Output of a DFT surrogate for real and hypothetical materials:

V2CrGe6 (C222), (021) surface by ML-DFT-r2SCAN -> E_surf 1.13 J/m²